CrPd3Pt4 (P1) | ML-DFT (r2SCAN) | elastic modulus 185 GPa
Tl4V2CrF15 (P-6m2) | ML-r2SCAN+U | elastic modulus 35.7 GPa
Cu2RuO6 (P321, trigonal) | ML-DFT (r2SCAN) | elastic modulus 180 GPa
CaFe2N2 (I4/mmm, tetragonal) | ML-DFT (PBEsol) | elastic modulus 184 GPa
HfNiGe (P-62m) | ML-DFT (r2SCAN) | elastic modulus 227 GPa
LiHg2AlS4 (I-42m, tetragonal) | ML-DFT (r2SCAN) | elastic modulus 50 GPa
La3VCr2C5 (Cmcm, orthorhombic) | ML-r2SCAN+rVV10 | elastic modulus 171 GPa
Ta2V9SbO30 (P-1) | ML-r2SCAN+U | elastic modulus 97 GPa
Y6P2TeS3 (C2/m) | ML-DFT (r2SCAN) | elastic modulus 134 GPa
W2FeB6 (P63/mmc, hexagonal) | ML-DFT (r2SCAN) | elastic modulus 540 GPa
Ba3W2Cl6 (I4/mmm, tetragonal) | ML-DFT (r2SCAN) | elastic modulus 39.1 GPa
V3PtN (Pm-3m) | ML-DFT (r2SCAN) | elastic modulus 351 GPa
La3PdAg4 (P4/mmm, tetragonal) | ML-DFT (r2SCAN) | elastic modulus 45.5 GPa
Ca6MgCo2NiO12 (C2/c, monoclinic) | ML-r2SCAN+U | elastic modulus 193 GPa
CaZn3In8Te10Se6 (P1) | ML-r2SCAN+rVV10 | elastic modulus 35.9 GPa
ZnScRhO4 (Imma, orthorhombic) | ML-r2SCAN+U | elastic modulus 165 GPa